These calculated values have been blurred a little, so none is exact

## ZnSe, +1 state of In on interstitial sites, zinc-blende
approximate HSE06 results
long-range migration barrier (in all three dimensions): 0.63 eV

## Hf0.5Zr0.5O2 in hafnia's polar orthorhombic form, with Hf and Zr in alternate (001) planes, Sc at a site normally held by Hf next to the Al-on-Zr substitution
approximate HSE06 results
remark: the host may rearrange around Al_Zr–Sc_Hf(0); Al_Zr–Sc_Hf can rearrange into a lower defect
binding energy associated with Al_Zr(0) + Sc_Hf(0) → Al_Zr–Sc_Hf(0): 1.33 eV

## GaN, +3 state of the P interstitial, wurtzite
approximate r2SCAN results
migration energy (within the (0 0 1) plane): 0.91 eV

## m-HfO2, Mg on Hf's site next to Y on Hf's site
approximate HSE06 results
remark: the host may rearrange around Mg_Hf–Y_Hf(+2); the host may rearrange around Mg_Hf(+1); the host may rearrange around Y_Hf(+1)
energy lowering upon pairing, Mg_Hf(+1) + Y_Hf(+1) → Mg_Hf–Y_Hf(+2): 0.48 eV

## α-Al2O3, one Zn atom in place of a host Al atom and an extra Cu atom between lattice sites on neighbouring sites
approximate HSE06 results
remark: the host may rearrange around Zn_Al–Cu_i(-2); Zn_Al–Cu_i can rearrange into a lower defect; the host may rearrange around Cu_i(-1)
energy released by the reaction Zn_Al(-1) + Cu_i(-1) → Zn_Al–Cu_i(-2): -0.06 eV

## 4H-SiC, single Ge atom replacing Si and substitutional O on the C site on neighbouring sites
approximate HSE06 results
location of ε(+2/+1) above the valence band edge: 1.63 eV

## monoclinic ZrO2, Ca on Zr's site next to Sr on Zr's site
approximate HSE06 results
remark: the host may rearrange around Ca_Zr–Sr_Zr(+1); a lower state of Ca_Zr–Sr_Zr(+1) may be missing; the host may rearrange around Ca_Zr–Sr_Zr(0)
+1/0 level, VBM-referenced: 1.1 eV

## WS2 (P63/mmc), Cl migration by the vacancy mechanism, bulk 2H, on S's site, paired with a vacancy of S, charge +1
approximate r2SCAN results
remark: At the highest saddle the closed shell isn't the lowest electronic state
diffusion barrier (at least along [1 0 0]): 3.06 eV

## zinc-blende BN, Mg occupying one B site paired with one O atom in place of a host N atom at nearest-neighbour distance
approximate HSE06 results
remark: at or just beyond a band edge in HSE06
ε(0/-2) referenced to the valence band edge: 5.84 eV

## hexagonal La2O3, nearest-neighbour pair of Al occupying one La site and Ge occupying one La site
approximate HSE06 results
binding energy at E_F = mid-gap: 0.03 eV

## diamond cubic Si, extra Cr atom between lattice sites and Au at a site normally held by Si side by side
approximate HSE06 results
pair binding energy for a Fermi level at the conduction band's bottom: 1.97 eV

## α-quartz SiO2 (P3221), complex of a vacant oxygen site and a V_Si vacancy
approximate HSE06 results
remark: v_O–v_Si(-2) may not be converged
-1/-2 level, VBM-referenced: 4.58 eV

## MoS2 (P63/mmc), Zr migration by the interstitial mechanism, bulk 2H, charge +2, unpaired electrons: 2
approximate r2SCAN results
remark: r2SCAN's barrier changed by -0.22 eV from the smaller supercell to the larger, so it may not be converged in the cell's size; The lowest form's or the saddle's largest moves, in the smaller cell and then in HSE06, add up to over 0.8 Å, so HSE06's value is less sure
kinetic barrier to long-range diffusion (within the (0 0 1) plane): 1.19 eV

## zinc-blende SiGe, Ga_Si-P_Ge complex, an ordered alloy
approximate HSE06 results
binding energy with pair and constituents neutral: 1.75 eV

## bixbyite In2O3, substitutional Al on the In sublattice next to substitutional Al on the In sublattice
approximate HSE06 results
transition level above valence band (+1/0): 0.13 eV

## monoclinic Ga2O3, nearest-neighbor pair of titanium substituting for gallium and nitrogen replacing an oxygen atom
approximate HSE06 results
remark: N_O–Ti_Ga(+4) may not be converged
+4/+2 level relative to the VBM: 0.62 eV